Neural-network predictions

[ML-r²SCAN] ReEuBa2O6 (331) (Fm-3m): work function = 2.30 eV
[ML-r²SCAN] AlTi5Na2B3O17 (C2/m): formation energy = -2.99 eV/atom
[ML-r2SCAN on a learned potential's paths] TaBe5N5 (Pbcm), V_Be migration, ion charge: 2, path: the easiest: migration barrier = 1.34 eV
[ML-r2SCAN+rVV10] Pb3Zn2MgHf2S10 (Cm): formation energy = -1.19 eV/atom
[ML-HSE] C2H9Ni2N2S3Sn (Pc): estimated band gap = 2.24 eV
[ML-r²SCAN] Mn3Ru/a-HfO2 stack (remark: a learned potential made the glass; this method failed a lab check): effective work function = 4.14 eV
[ML-r2SCAN with HSE06 band edges] Ti7Ba2O16 (R-3), point defect V_Ba, in the growth that favours it most (remark: further charges may be stable): formation energy with Fermi level in mid gap = 1.01 eV
[ML-r2SCAN+rVV10] Fm-3m Al(110) on C2/m BiS2(110) (remark: this method failed a lab check): work of separation = 1.30 J/m²
[ML-r²SCAN] PdSn2Fe5Ga6La (P-6m2): bulk modulus = 99 GPa
[ML-r2SCAN+rVV10 with HSE06 band edges] fluorite CaF2(110) contacted by hexagonal MnSb(10-10), coincidence cell 3 (remark: this method failed a lab check): electron barrier = 4.34 eV
[ML-r2SCAN with HSE06 band edges] 1:2 ordered perovskite barium magnesium niobate, point defect Pd_Mg (remark: further charges may be stable): transition level above valence band (+1/0) = 2.48 eV
[ML-r²SCAN] BeZr2BN (R-3m): phonon-limited resistivity at 300 K = 12.3 μΩ cm
[ML-r2SCAN with hybrid band edges] GaAs/a-Al0.7Ca0.3O1.35 interface (remark: a learned potential made the glass; this method failed a lab check): electron barrier = 2.18 eV
[ML-r²SCAN] crystalline Pt3Nb/a-SiO2 stack (remark: a learned potential made the glass): unrelaxed work of separation = 1.37 J/m²
[ML-HSE06 with spin–orbit coupling] Ga0.375In0.625P/In0.125Al0.5Ga0.375As heterojunction, strained to Ge (110) (remark: this method failed a lab check): electron barrier from the first layer into the second = 0.22 eV
[ML-r2SCAN+rVV10 with HSE06 band edges] NpBiLiS4 (Imma), point defect H_i (remark: further charges may be stable): transition level above valence band (+1/0) = 1.38 eV